Estimates from a network trained on simulations for possibly hypothetical materials (not calculations)

Compound & Symmetry & Case & Theory & Remark & Result \\
\hline
LaPt₂ contact on CdTe(001) & - & - & ML-r2SCAN & - & specific interface energy γi 0.01 J/m^2 \\
a-FeHf (atomic ratio Fe:Hf = 88:12) & - & - & ML-r2SCAN & a learned potential made the glass & density ρ 8.96 g/cc \\
Al₂AsS & P4/mmm & (103) slab & ML-r2SCAN & - & workfunction 4.31 eV \\
ML HfS₂ supported on WSi₂(110) & - & - & ML-r²SCAN+rVV10 & - & unrelaxed interfacial cleavage energy 0.80 J/m^2 \\